compound; symmetry; method; m_pol (holes) [m_e]
Ca6SnO8; Fm-3m; ML-r²SCAN; 7
ordered MgTe₀.₅S₀.₅; P1̄, No. 2; ML-r²SCAN; 1.3